# Machine-learning estimates for known or invented materials (not calculations)

* orthorhombic S8Ta3W (Ama2, No. 40): ML-HSE06 estimated band gap 0.00 eV
* tetragonal Al7CuNb4Se50Zr14 (I4/mmm, No. 139): ML-HSE06 estimated band gap 0.20 eV
* monoclinic Ba6Ga4Lu2O15 (C2, No. 5): ML-HSE06 estimated band gap 5.16 eV
* orthorhombic K2S2SeTi (Pmm2, No. 25): ML-HSE06 estimated band gap 1.78 eV
* TiB3O5 (P212121): ML-HSE06 estimated band gap 2.24 eV
* trigonal GeO6TeZn (P312, No. 149): ML-HSE06 estimated band gap 3.92 eV
* LiTl2USe4 (P2/m): ML-HSE06 estimated band gap 1.14 eV
* monoclinic Ba4Ge2O4PbS4Sr (P2, No. 3): ML-DD-r2SCANH with spin-orbit coupling estimated band gap 2.84 eV